| formula | symmetry | theory | bulk modulus B [GPa] |
|---|---|---|---|
| Ni2CSi | P4/mmm | ML-r²SCAN | 223 |